ordered ZnTe₀.₅Se₀.₅ [Cm], Se-site N by ML-HSE06 (remark: further charges may be stable) => acceptor ionization energy (1-/0) 0.04 eV
Sc₂GeTe₂S₂ [P2₁/m], Ge-site Al by ML-DD-RSH-CAM (remark: further charges may be stable) => acceptor ionization energy (1-/0) 0.86 eV
GeS₂ [I4₁/acd], S-site As by ML-HSE06 (remark: further charges may be stable) => acceptor ionization energy (1-/0) 1.93 eV
ScAl₇O₁₂ [I4̄3m], O vacancy by ML-DD-RSH-CAM (remark: further charges may be stable) => acceptor ionization energy (1-/0) 8.01 eV
MoTe2 [P-6m2], Fe on Mo's site by ML-HSE06 (remark: further charges may be stable) => acceptor ionization energy (1-/0) 0.63 eV
CdMg₄Te₄S [Imm2], Cd-site B by ML-r2SCAN+rVV10 with HSE06 band edges (remark: further charges may be stable) => acceptor ionization energy (1-/0) 2.18 eV
double perovskite La₂MgGeO₆, Ge-site Ga by ML-r2SCAN with HSE06 band edges (remark: further charges may be stable) => acceptor ionization energy (1-/0) 0.88 eV
Sr2TiO4 [Pna21], Fe on Ti's site by ML-r2SCAN with HSE06 band edges (remark: further charges may be stable) => acceptor ionization energy (1-/0) 2.53 eV
Mg₁₁Cd₂Se₆S₇ [P1], Mg antisite on the S site by ML-DD-RSH-CAM (remark: further charges may be stable) => acceptor ionization energy (1-/0) 4.08 eV
ordered Ge₀.₅Si₀.₅ [F4̄3m], Si-site Ir by ML-DD-RSH-CAM (remark: further charges may be stable) => acceptor ionization energy (1-/0) 0.78 eV
CaMg₃(CO₃)₄ [R32], Ca-site Au by ML-HSE06 (remark: further charges may be stable) => acceptor ionization energy (1-/0) 2.77 eV
Sc₂O₃ [C2/m], O-site C by ML-r2SCAN with HSE06 band edges (remark: further charges may be stable) => acceptor ionization energy (1-/0) 2.63 eV
La₂Pd₂O₅ [P4₂/m], H at an interstitial site by ML-DD-RSH-CAM (remark: further charges may be stable) => acceptor ionization energy (1-/0) 2.96 eV
AgCuCdGeSe₄ [I4̄], Ag vacancy by ML-HSE06 (remark: further charges may be stable) => acceptor ionization energy (1-/0) 0.04 eV
Hf7ZrO16 [P-1], Pd on Hf's site by ML-HSE06 (remark: further charges may be stable) => acceptor ionization energy (1-/0) 1.92 eV
PbTe₂O₅ [P2₁/c], Te antisite on the Pb site by ML-r2SCAN with HSE06 band edges (remark: further charges may be stable) => acceptor ionization energy (1-/0) 3.07 eV